compound & space group & case & functional & remark & result \\
\hline
a-As$_{0.14}$Sb$_{0.41}$Se$_{0.45}$ & - & - & an ML model of a learned potential & - & density 5.26 g/cc \\
triclinic Y$_{3}$Be$_{3}$BiS$_{9}$ & P1, #1 & H interstitial ($\mathrm{H_{i}}$) & an ML model of the study of a defect (r2SCAN+rVV10, against HSE06's band edges) & further charges may be stable & defect formation enthalpy at mid-gap E$_{F}$ under the growth conditions most favourable to the defect 1.16 eV \\
amorphous Ti43Hf31Al26 oxide & - & - & ML-r2SCAN+rVV10 & a learned potential made the glass & energy of formation -3.42 eV per atom \\
InP$_{3}$ in contact with ZnO(000$\bar{1}$) & - & - & ML-r2SCAN meta-GGA & - & energy per unit interface area 0.59 J/m2 \\
trigonal strontium zincate (SrZnO$_{2}$) & P3$_{1}$21, #152 & - & ML-HSEsol & - & high-frequency relative permittivity 3.37 \\
orthorhombic BaCuGe (111) & Pnma, #62 & - & ML-r2SCAN meta-GGA & - & electron work function 2.34 eV \\
Ca-terminated CaSnO$_{3}$(010)/Mo(110) interface & - & - & ML-r2SCAN+rVV10 with HSE06 band edges & - & n-SBH 0.07 eV \\
trigonal calcium magnesium nitride (CaMg$_{2}$N$_{2}$) & P$\bar{3}$m1, #164 & Ni atom occupying a Mg lattice site ($\mathrm{Ni_{Mg}}$) & ML-r2SCAN with HSE06 band edges & further charges may be stable & E(-1/0) - E$_{VBM}$ 2.20 eV \\